Machine-learning estimates, not calculations

Compound, System, Method, Binding energy (positive if they attract) (Fermi level at the valence band's top) [eV]
cubic diamond (carbon), B-Bi pair (B_{C}–Bi_{C}), surrogate HSE06, 2.27